{"compound": "Ca₂Ni₉Zr", "space_group": "No. 166", "method": "ML-DFT-r2SCAN", "elastic tensor component C44 [GPa]": 56}